# ML estimates for materials that may not exist

With ML-r2SCAN+rVV10, we obtain for ordered Hg<sub>0.75</sub>Zn<sub>0.25</sub>Te [P-43m] a vibrational free energy at 1000 K of -582 meV atom⁻¹. With ML-r2SCAN+rVV10, we obtain for Si<sub>2</sub>SbTe<sub>3</sub> [P2<sub>1</sub>/m] a vibrational free energy at 1000 K of -454 meV atom⁻¹.